Machine-learning estimates for possibly hypothetical materials.

SrSiIrO6 (I41/amd, #141) was studied in ML-DFT-r2SCAN, where its separation of the two highest valence bands in the VBM spin channel equals 0.017 eV.

C26H22CuCl4O10 (P-1, #2) was studied in ML-r2SCAN+rVV10, where its separation of the two highest valence bands in the VBM spin channel equals 0.401 eV.

Within ML-r2SCAN+U, NiMoF6 (R-3, #148) is found to have a separation of the two highest valence bands in the VBM spin channel of 0.002 eV.

K2CaUTe4 (P2/m, #10) was studied in ML-r2SCAN+rVV10, where its separation of the two highest valence bands in the VBM spin channel equals 0.179 eV.